Surrogate-model predictions

* CdBr<sub>2</sub>(0001) with a NiB(111) overlayer: estimated r2SCAN+rVV10 (remark: this method failed a lab check: work of separation) work of separation 0.28 J/m²
* Ta<sub>2</sub>N(11-2-1) with a SrSn<sub>2</sub>As<sub>2</sub>(0001) overlayer: estimated r2SCAN+rVV10 work of separation 1.42 J/m²
* IrF<sub>3</sub>(0001) with a NiB(110) overlayer: estimated r2SCAN+rVV10 (remark: this method failed a lab check: work of separation) work of separation 3.01 J/m²
* Ca<sub>2</sub>Ge(100) with an AlN(10-10) overlayer: estimated r2SCAN+rVV10 work of separation 1.82 J/m²
* Li(110)/CuAl2-structured Ta<sub>2</sub>B(101) interface: estimated r2SCAN+rVV10 (remark: this method has passed no lab check, and failed one on pairs that react) work of separation 2.31 J/m²
* Ti<sub>2</sub>GaN(0001) with a RuAl(100) overlayer: estimated r2SCAN+rVV10 work of separation 6.09 J/m²
* CaTe(100) with a TiSb<sub>2</sub>(101) overlayer: estimated r2SCAN+rVV10 (remark: this method failed a lab check: work of separation) work of separation 0.67 J/m²
* FeGa<sub>3</sub>(111) with a hexagonal BN(0001) overlayer: estimated r2SCAN+rVV10 work of separation 0.34 J/m²
* Fe(111) with a Pt<sub>3</sub>Ge(101) overlayer: estimated r2SCAN+rVV10 work of separation 4.02 J/m²
* NbSe<sub>2</sub>(0001) with a TiSe<sub>2</sub>(0001) overlayer: estimated r2SCAN+rVV10 work of separation 0.43 J/m²
* Ca<sub>3</sub>WO<sub>6</sub>(010) with a PrMg(100) overlayer: estimated r2SCAN+rVV10 (remark: this method failed a lab check: work of separation) work of separation 1.96 J/m²
* TaBO<sub>4</sub>(110) with a SrPd<sub>5</sub>(10-10) overlayer: estimated r2SCAN+rVV10 (remark: this method failed a lab check: work of separation) work of separation 1.5 J/m²